{"compound": "Y2Te2O5(TeO3)2", "space_group": "#14", "system": "O-site C, in the growth environment that most promotes this defect", "method": "ML-r2SCAN with HSE06 band edges", "remark": "further charges may be stable", "formation energy at the VBM for charge state +2 [eV]": 1.5}
{"compound": "isokite (CaMg(PO4)F)", "system": "P vacancy, in the growth environment that most promotes this defect", "method": "ML-r2SCAN with HSE06 band edges", "remark": "further charges may be stable", "formation energy at the VBM for charge state +2 [eV]": 2.0}